Task: estimate the ML-r2SCAN result for BaSi in contact with a-HfO2, interfacial oxygen 2 nm⁻² (remark: a learned potential made the glass; this method failed a lab check).
Answer: EWF 3.40 eV

Q: What does ML-r2SCAN give for largely disordered CaHf in contact with a-HfO2 (remark: a learned potential made the glass; this method failed a lab check)?
A: The EWF is 3.33 eV.

Q: What does ML-r2SCAN give for Re3Ta in contact with a-Al2O3 (remark: a learned potential made the glass; this method failed a lab check)?
A: The EWF is 4.09 eV.

Task: estimate the ML-r2SCAN result for largely disordered La3Cu in contact with a-Al2O3 (remark: a learned potential made the glass; this method failed a lab check).
Answer: EWF 3.31 eV